Compound	Symmetry	Method	Result
Pd4Pt4Ag	I4/mmm	ML-r²SCAN	formation energy -0.02 eV per atom
MgSc3GeN5	Cm	ML-r²SCAN	predicted band gap 0.82 eV